Machine-learning estimates, not calculations

Q: What does ML-predicted r²SCAN+rVV10 give for I4/m Hf5Te4(100) on R-3m NaHoS2(0001) (remark: this method failed a lab check: work of separation)?
A: The work of separation is 0.29 J/m².

Task: estimate the ML-predicted r²SCAN+rVV10 result for the NdTe(100) [Fm-3m]/HfMo2(111) [Fd-3m] interface.
Answer: work of separation 2.44 J/m²

Task: estimate the ML-predicted r²SCAN+rVV10 result for the Ni2Ge(100) [Pnma]/Ti3Al(10-10) [P63/mmc] interface.
Answer: work of separation 3.8 J/m²

Task: estimate the ML-predicted r²SCAN+rVV10 result for a film of Cd(0001) on rock salt-type NaCl(110) (remark: this method failed a lab check: a work of adhesion's change between two substrates).
Answer: work of separation 0.34 J/m²

Q: What does ML-predicted r²SCAN+rVV10 give for the LaNbO4(010) [C2/c]/RbTmS2(10-14) [R-3m] interface?
A: The work of separation is 0.63 J/m².

Task: estimate the ML-predicted r²SCAN+rVV10 result for the TiW(111) [Fd-3m] [bcc (111)]/CrO2(101) [P42/mnm] interface.
Answer: work of separation 5.19 J/m²

Q: What does ML-predicted r²SCAN+rVV10 give for Pm-3m YMg(110) on C2/m Ni3Sn4(001)?
A: The work of separation is 2.45 J/m².

Task: estimate the ML-predicted r²SCAN+rVV10 result for Fd-3m ScNi2(100) on P4132 Mo3Al2C(100).
Answer: work of separation 4.32 J/m²